These notes report only estimates from a machine-learned model of what the named methods would give, not calculations or measurements. Some random noise has been added.

The binding energy (cost of moving the two defects far apart, all species neutral) obtained with surrogate HSE06 for substitutional Sc on the Al site as a nearest neighbour of Pt at an interstitial site in rhombohedral LaAlO3 is 0.9 eV.
Surrogate HSE06 | substitutional Ag on the Si site directly beside the P_Si substitutional defect in SiGe | binding energy (energy released when two neutral defects form a neutral pair) | 0.7 eV
Using surrogate HSE06, we find that the total association energy (energy released when the vacancy and all dopants come together, all species neutral) for the PMg2V cluster in Si (Fd-3m) is 5.96 eV.
Based on surrogate r2SCAN, the impurity-modified work of separation for the Mo(110)/NbB(010) (CrB structure) boundary decorated with C at 9.6 atoms per nm² (remark: not checked against measurements) is estimated at 4.7 J/m².
With exchange and correlation described by surrogate r2SCAN, the separation energy per unit area (after relaxation, impurity kept on the side that minimizes the energy) for an interface holding O at 7.5 atoms per nm² between Ni(111) and ZrO2(001) (baddeleyite structure) (remark: not checked against measurements) is 0.9 J/m2.
For a film of Rh(001) on ZnGa2O4(001) (spinel structure) with Cl at 0.60 monolayer coverage at the interface (remark: this method failed a lab check: a work of adhesion's change between two substrates), the relaxed work of separation expected from surrogate r2SCAN+rVV10 is 0.57 J/m2.
The surrogate HSE06 number for the binding energy (cost of moving the two defects far apart, all species neutral) of an interstitial Fe atom and one C atom in place of a host Al atom side by side in Al2O3 (R-3c) is 3.2 eV.
With exchange and correlation described by surrogate r2SCAN, the segregation energy (energy change on moving the dopant from inside the semiconductor to its most stable interface site) for substitutional Bi in the interfacial region of HfSi2/SiGe(001) (remark: an idealized interface) is about -1.4 eV.
System: the complex formed when a single H interstitial joins the vacancy-dopant cluster Ga4V in silicon (remark: all defects neutral); functional: surrogate HSE06; interstitial trapping energy: 1.9 eV.
We consider one Cd atom in place of a host Ge atom directly beside Sr substituting for Ge in germanium, for which the surrogate HSE06 defect-pair binding energy (all species neutral, positive for attraction) is 1.4 eV.
Method: surrogate HSE06; property: defect-pair binding energy (all species neutral, positive for attraction); structure: a defect pair in ZrSiO4 with the Zn_Si substitutional defect next to the Cu_i defect; value: 5.8 eV.
The table lists the surrogate r2SCAN interfacial segregation energy for P occupying one Si site at an interface site in the Be (hcp)/Si(110) stack (remark: an idealized interface) as -1.38 eV.
Turning to a layer of Sn(100) on a substrate of Ga-ended Ti2GaC(0001) (211 MAX structure) with 1.3e15 Cr atoms per square centimetre sandwiched between them (remark: this method has passed no lab check, and failed one on pairs that react), the surrogate r2SCAN+rVV10 interfacial work of separation amounts to about 2.9 J/m².
In the surrogate r2SCAN description of substitutional Be on the Si site in the interfacial region of K/Si(111) (remark: an idealized interface), the interfacial segregation energy (energy at the preferred interface site, taking the semiconductor interior as zero) is -1.0 eV.
Surrogate r2SCAN | Sn on a host lattice site at an interface site in the GdSi2/Ge(111) stack (remark: an idealized interface) | dopant segregation energy (best interface site relative to the semiconductor interior, negative if the interface is preferred) | about -0.09 eV
